ML-r2SCAN+rVV10 predicts that a Bi (0001)/Ti5Si3 (10−10) stack (remark: this method failed a lab check) has a work of separation of 1.27 J/m².
ML-r2SCAN+rVV10 predicts that an AgMg (110)/LiYF4 (112) stack (remark: this method failed a lab check) has a work of separation of 0.56 J/m².
ML-r2SCAN+rVV10 gives a Ru (0001)/CoSi2 (111) stack (remark: this method failed a lab check) a work of separation of 4.46 J/m².
ML-r2SCAN+rVV10 gives Pb(001) on ZrO2-ended BaZrO3(001) (cubic perovskite structure) (remark: this method failed a lab check) a work of separation of 0.50 J/m².
ML-r2SCAN+rVV10 gives a Rh (111)/La2O3 (0001) stack (remark: this method failed a lab check) a work of separation of 1.36 J/m².
ML-r2SCAN+rVV10 gives a CoAl (110)/K-terminated KMgF3 (001) stack (remark: this method failed a lab check) a work of separation of 0.27 J/m².
ML-r2SCAN+rVV10 gives a Hf (0001)/MoSi2 (110) stack (remark: this method failed a lab check) a work of separation of 4.36 J/m².
ML-r2SCAN+rVV10 gives a Cu (001)/SrF2 (110) stack (remark: this method failed a lab check) a work of separation of 0.49 J/m².
ML-r2SCAN+rVV10 predicts that a Zr (0001)/Sr-terminated SrHfO3 (101) stack (remark: this method failed a lab check) has a work of separation of 1.55 J/m².
ML-r2SCAN+rVV10 gives an In (101)/β-gallia-structured Ga2O3 (100) stack (remark: this method failed a lab check) a work of separation of 0.47 J/m².
ML-r2SCAN+rVV10 predicts that a Cr (110)/MoB (112) stack (remark: this method failed a lab check) has a work of separation of 4.48 J/m².
ML-r2SCAN+rVV10 predicts that Bi(0001) on Sr-ended SrSnO3(010) (orthorhombic perovskite structure) (remark: this method failed a lab check) has a work of separation of 0.37 J/m².
ML-r2SCAN+rVV10 gives an Au (001)/K-terminated KMgF3 (001) stack (remark: this method failed a lab check) a work of separation of 0.35 J/m².
ML-r2SCAN+rVV10 gives a Bi (0001)/YF3 (001) stack (remark: this method failed a lab check) a work of separation of 0.30 J/m².
ML-r2SCAN+rVV10 gives RuAl(110) on GeO2(0001) (quartz structure) (remark: this method failed a lab check) a work of separation of 0.59 J/m².
ML-r2SCAN+rVV10 predicts that CuPd(110) on LaOCl(001) (matlockite structure) (remark: this method failed a lab check) has a work of separation of 0.64 J/m².
ML-r2SCAN+rVV10 predicts that a Pd (001)/Ta-terminated tungsten carbide-structured TaN (10−12) stack (remark: this method failed a lab check) has a work of separation of 4.99 J/m².
ML-r2SCAN+rVV10 gives a Cu (111)/OsB2 (210) stack (remark: this method failed a lab check) a work of separation of 3.13 J/m².
ML-r2SCAN+rVV10 predicts that a Sn (100)/TaN-terminated Ta2N (11−21) stack (remark: this method failed a lab check) has a work of separation of 2.37 J/m².
ML-r2SCAN+rVV10 predicts that a K (110)/LiCl (001) stack (remark: this method failed a lab check) has a work of separation of 0.19 J/m².
ML-r2SCAN+rVV10 gives AgMg(110) on Sc2Si2O7(111) (thortveitite structure) (remark: this method failed a lab check) a work of separation of 0.89 J/m².
ML-r2SCAN+rVV10 predicts that K(110) on NbC(001) (rock salt structure) (remark: this method failed a lab check) has a work of separation of 0.66 J/m².
ML-r2SCAN+rVV10 gives a Ce (111)/W-terminated WC (0001) stack (remark: this method failed a lab check) a work of separation of 3.45 J/m².
ML-r2SCAN+rVV10 gives an Au (111)/Ti-terminated Ti5Si3 (0001) stack (remark: this method failed a lab check) a work of separation of 3.33 J/m².